Values estimated by a neural network (not first-principles results):

We ran ML-r2SCAN+rVV10 with HSE06 band edges on Se on S's site in GeSeS (P21/c) (in the growth that favours it most) (remark: further charges may be stable) and found that its midgap formation energy is -0.1 eV.
We ran ML-HSE on MgMnTa<sub>4</sub>O<sub>12</sub> (#1) and found that its estimated E<sub>g</sub> is 3.7 eV.
When a BaTiO<sub>3</sub>/Ba<sub>0.5</sub>Sr<sub>0.5</sub>Hf<sub>0.25</sub>Ti<sub>0.75</sub>O<sub>3</sub> heterostructure, coherently strained to (001)-oriented CaZrO<sub>3</sub> is calculated with an ML model of a dielectric-dependent hybrid with spin–orbit coupling (remark: this method failed a lab check), the VBO (BaTiO<sub>3</sub> relative to Ba<sub>0.5</sub>Sr<sub>0.5</sub>Hf<sub>0.25</sub>Ti<sub>0.75</sub>O<sub>3</sub>) is 0.3 eV.
We ran ML-r²SCAN on Zn<sub>2</sub>CrSbO<sub>6</sub> (#146) (at 300 kelvin) and found that its κ<sub>L</sub> (isotopically pure) is 7 W m-1 K-1.